Machine-learning estimates, not calculations

Crystal  Functional  Remark  Work of separation [J m-2]
cubic ScSe(100) grown on cubic ErMg(110)  ML-predicted r2SCAN+rVV10  -  1.5
cubic Mo3Ge(111) grown on trigonal HfS2(0001)  ML-predicted r2SCAN+rVV10  this method failed a lab check: work of separation  1.7
P6/mmm HfB2(10-11) on P-3m1 SrMg2As2(0001)  ML-predicted r2SCAN+rVV10  this method failed a lab check: work of separation  1.5
P4/mmm NbRu(110) on P63/mmc Sr(10-11)  ML-predicted r2SCAN+rVV10  -  2.1
monoclinic TiO(001) grown on hexagonal Be(0001)  ML-predicted r2SCAN+rVV10  -  2.4
cubic Rh(110) grown on tetragonal ZnF2(110)  ML-predicted r2SCAN+rVV10  this method failed a lab check: work of separation  0.8
cubic PrHg(110) grown on cubic InTe(111)  ML-predicted r2SCAN+rVV10  -  1.6
tetragonal NbIr(110) grown on cubic Na2O(111)  ML-predicted r2SCAN+rVV10  this method failed a lab check: work of separation  1.4
Fe(110)–LaAlO3(11−20) interface  ML-predicted r2SCAN+rVV10  this method failed a lab check: a work of adhesion's change between two substrates  1.5
hexagonal Zr5Si3(10-11) grown on rhombohedral KSmS2(10-14)  ML-predicted r2SCAN+rVV10  this method failed a lab check: work of separation  1.4
cubic Mo3Ga(100) grown on orthorhombic CaSO4(010)  ML-predicted r2SCAN+rVV10  this method failed a lab check: work of separation  0.9
cubic CsH(100) grown on cubic ZnTe(100)  ML-predicted r2SCAN+rVV10  -  0.8
P63/mmc Ru(10-10) on P63/mmc Tm(0001)  ML-predicted r2SCAN+rVV10  -  4.7
orthorhombic ScAlN2(110) [wurtzite (10-10)] grown on cubic KMgH3(110)  ML-predicted r2SCAN+rVV10  -  1.3
hexagonal Ho(0001) grown on cubic BP(110)  ML-predicted r2SCAN+rVV10  this method failed a lab check: work of separation  3.1
Mo(110)–β-silicon nitride-structured Si3N4(0001) interface  ML-predicted r2SCAN+rVV10  this method failed its lab check  3.2